Estimated by a model fitted to DFT

According to ML-r2SCAN+rVV10, P63/mmc Mg(0001) on P-3m1 Ta2C(0001) has a work of separation of 3.37 J/m2.